Al0.1875Ga0.8125Sb/InAs on InP0.5625Sb0.4375(110) by ML-HSE06 + SOC (remark: this method failed a lab check) → VBO (Al0.1875Ga0.8125Sb relative to InAs) 0.51 eV
In0.3125Ga0.6875Sb/InAs on In0.5Al0.5Sb(110) by ML-HSE06 + SOC (remark: this method failed a lab check) → VBO (In0.3125Ga0.6875Sb relative to InAs) 0.47 eV
Al0.0625Ga0.9375As0.5625Sb0.4375/In0.5Ga0.5As on AlP0.3125Sb0.6875(110) by ML-HSE06 + SOC (remark: this method failed a lab check) → VBO (Al0.0625Ga0.9375As0.5625Sb0.4375 relative to In0.5Ga0.5As) 0.33 eV
GaAs0.875Sb0.125/Al0.25Ga0.75P0.6875Sb0.3125 on GaAs(110) by ML-HSE06 + SOC (remark: this method failed a lab check) → VBO (GaAs0.875Sb0.125 relative to Al0.25Ga0.75P0.6875Sb0.3125) 0.18 eV
In0.0625Al0.9375As0.5P0.5/In0.125Al0.125Ga0.75P on GaP(110) by ML-HSE06 + SOC (remark: this method failed a lab check) → VBO (In0.0625Al0.9375As0.5P0.5 relative to In0.125Al0.125Ga0.75P) -0.07 eV
InAs0.75P0.25/In0.5Ga0.5As0.5625P0.4375 on InP(001) by ML-HSE06 + SOC (remark: this method failed a lab check) → VBO (InAs0.75P0.25 relative to In0.5Ga0.5As0.5625P0.4375) 0.12 eV
In0.375Ga0.625As/In0.3125Ga0.6875P on InP(001) by ML-HSE06 + SOC (remark: this method failed a lab check) → VBO (In0.375Ga0.625As relative to In0.3125Ga0.6875P) 0.19 eV
AlAs0.6875P0.3125/In0.125Al0.625Ga0.25As0.5Sb0.5 on GaAs(001) by ML-HSE06 + SOC (remark: this method failed a lab check) → VBO (AlAs0.6875P0.3125 relative to In0.125Al0.625Ga0.25As0.5Sb0.5) -1.12 eV
GaAs0.4375Sb0.5625/Hg0.3125Zn0.6875S on InP(001) by ML-HSE06 + SOC (remark: this method failed a lab check) → VBO (GaAs0.4375Sb0.5625 relative to Hg0.3125Zn0.6875S) 1.26 eV
InAs/In0.8125Al0.1875As0.125P0.875 on InP(001) by ML-HSE06 + SOC (remark: this method failed a lab check) → VBO (InAs relative to In0.8125Al0.1875As0.125P0.875) 0.58 eV
GaAs/Al0.5625Ga0.4375As0.4375P0.5625 on GaAs(110) by ML-HSE06 + SOC (remark: this method failed a lab check) → VBO (GaAs relative to Al0.5625Ga0.4375As0.4375P0.5625) 0.51 eV
In0.4375Ga0.5625P/Al0.6875Ga0.3125As0.75Sb0.25 on Al0.5625Ga0.4375P(001) by ML-HSE06 + SOC (remark: this method failed a lab check) → VBO (In0.4375Ga0.5625P relative to Al0.6875Ga0.3125As0.75Sb0.25) -0.63 eV
In0.4375Al0.125Ga0.4375As/GaAs0.375Sb0.625 on GaAs0.1875Sb0.8125(001) by ML-HSE06 + SOC (remark: this method failed a lab check) → VBO (In0.4375Al0.125Ga0.4375As relative to GaAs0.375Sb0.625) -0.40 eV
In0.5Al0.1875Ga0.3125As0.375P0.625/AlAs0.5625Sb0.4375 on InP(110) by ML-HSE06 + SOC (remark: this method failed a lab check) → VBO (In0.5Al0.1875Ga0.3125As0.375P0.625 relative to AlAs0.5625Sb0.4375) -0.22 eV
Si0.90625Ge0.09375/Si0.625Ge0.375 on Ge(001) by ML-HSE06 + SOC (remark: this method failed a lab check) → VBO (Si0.90625Ge0.09375 relative to Si0.625Ge0.375) -0.13 eV
In0.4375Ga0.5625As/In0.5625Al0.4375P on GaAs(001) by ML-HSE06 + SOC (remark: this method failed a lab check) → VBO (In0.4375Ga0.5625As relative to In0.5625Al0.4375P) 0.86 eV